- LiSi3BO8 (101) surface (space group P-4): ML-r²SCAN ionization energy 6.98 eV
- Ca4ReP4 (221) surface (space group P-1): ML-r²SCAN ionization energy 3.34 eV
- Rb2Te (space group Pnma), (001) surface: ML-r²SCAN+rVV10 ionization energy 3.08 eV
- Sr2NiN2 (110) surface (space group I4/mmm): ML-r²SCAN+rVV10 ionization energy 3.62 eV
- CsAlSi16 (100) surface (space group Fd-3m): ML-r²SCAN ionization energy 3.88 eV
- KTlBi2Te4 (01-18) surface (space group R-3m): ML-r²SCAN+rVV10 ionization energy 4.76 eV
- MgNiSnO(PO4)2 (111) surface (space group Pnma): ML-r²SCAN+U ionization energy 6.77 eV
- Pb2AgI (0001) surface (space group R-3m): ML-r²SCAN ionization energy 4.91 eV
- LaNbO4 (space group P21), (001) surface: ML-r²SCAN ionization energy 6.92 eV
- Mn3SO6 (21-31) surface (space group R-3): ML-r²SCAN ionization energy 4.93 eV
- LaAlO3 (121) surface (space group Pnma): ML-r²SCAN ionization energy 6.45 eV
- BaSO4 (space group Cmcm), (112) surface: ML-r²SCAN+U+rVV10 ionization energy 7.03 eV
- Cd3Sc2Ge3O12 (110) surface (space group Ia-3d): ML-r²SCAN ionization energy 6.24 eV
- LaGa3N4 (100) surface (space group P-43m): ML-r²SCAN ionization energy 3.66 eV
- TmY15O24 (102) surface (space group C2): ML-r²SCAN (remark: 4f levels left out) ionization energy 5.39 eV
- CuMgSi2O6 (110) surface (space group P21/c): ML-r²SCAN ionization energy 6.72 eV
- RbCuZnTe2 (space group I-4m2), (100) surface: ML-r²SCAN+rVV10 ionization energy 4.18 eV
- LiHgTiNbO6 (010) surface (space group Pc): ML-r²SCAN ionization energy 6.98 eV
- GaRhO3 (space group R3m), (11-20) surface: ML-r²SCAN ionization energy 5.41 eV
- Li3ScO3 (11-21) surface (space group P-31m): ML-r²SCAN ionization energy 4.77 eV
- In4SnSe4 (100) surface (space group Pa-3): ML-r²SCAN ionization energy 5.51 eV
- AgNaO2 (10-1) surface (space group P21/m): ML-r²SCAN+U+rVV10 ionization energy 5.36 eV
- BaCr2O4 (100) surface (space group Fd-3m): ML-r²SCAN ionization energy 3.00 eV
- Ba2RuO5 (001) surface (space group I4mm): ML-r²SCAN+rVV10 ionization energy 4.03 eV
- K2BaBi3MnFe5O15 (110) surface (space group P-1): ML-r²SCAN ionization energy 3.51 eV
- Ca2SiO4 (112) surface (space group P4/mmm): ML-r²SCAN ionization energy 4.72 eV
- BaZnSi2O6 (space group I4/mmm), (001) surface: ML-r²SCAN ionization energy 4.09 eV
- Li5Ca4P5 (20-1) surface (space group C2/m): ML-r²SCAN+rVV10 ionization energy 2.81 eV
- BaGeO3 (010) surface (space group Cmme): ML-r²SCAN ionization energy 4.82 eV
- Ca3Sn2O7 (space group P21/c), (100) surface: ML-r²SCAN+rVV10 ionization energy 4.95 eV
- SrBi2Ta2O9 (space group Cmc21), (110) surface: ML-r²SCAN ionization energy 6.42 eV
- Rb2Sc4S7 (10-2) surface (space group P21/c): ML-r²SCAN+rVV10 ionization energy 4.91 eV